Estimates from a network trained on simulations.

- NiPt7 [Pmma], (001) surface: ML-RPBE adsorption energy of CO by RPBE -1.41 eV
- Zr4N3 [No. 160], (10-11) surface plane: ML-RPBE adsorption energy of H by RPBE -1.25 eV
- AuNi2Sn2 [Pnma], (001) surface: ML-RPBE adsorption energy of H by RPBE -0.20 eV
- TlSi18As6 [P-31m], (2-1-12) surface: ML-RPBE adsorption energy of COOH by RPBE -0.90 eV
- B4As3P [No. 26], (120) surface plane: ML-RPBE adsorption energy of S by RPBE -0.43 eV
- PdAsTe [P213], (100) surface: ML-r²SCAN adsorption energy of F by r2SCAN -0.11 eV
- Fe3O3(AsO4) [No. 160], (11-20) surface plane: ML-RPBE adsorption energy of Cl by RPBE 0.12 eV
- TiGeRuO6 [C2221], (010) surface: ML-RPBE adsorption energy of O by RPBE 2.82 eV
- ThFe4Co6Te13 [No. 187], (11-22) surface plane: ML-RPBE adsorption energy of H by RPBE -0.12 eV
- Fe6Ga29 [No. 2], (01-1) surface plane: ML-RPBE adsorption energy of C by RPBE 2.39 eV
- BiInSn2Te5 [No. 36], (111) surface plane: ML-RPBE adsorption energy of N by RPBE 1.70 eV
- Mg4Al2Te7 [No. 5], (100) surface plane: ML-r²SCAN adsorption energy of OH by r2SCAN -0.26 eV